ML-r²SCAN+SOC gives Ca$_{23}$YPaW$_7$O$_{48}$ in No. 2 a valence-band spin splitting Δ$_v$ of 0.00 meV. ML-r²SCAN+SOC predicts that K$_2$NaCa$_2$GeSi$_7$S$_{19}$(SH) in No. 2 has a valence-band spin splitting Δ$_v$ of 0.00 meV. ML-r²SCAN+SOC gives CsPrMo$_2$O$_8$ in No. 49 a valence-band spin splitting Δ$_v$ of 0.00 meV. ML-r²SCAN+SOC predicts that CsSb in No. 19 has a valence-band spin splitting Δ$_v$ of 16.51 meV.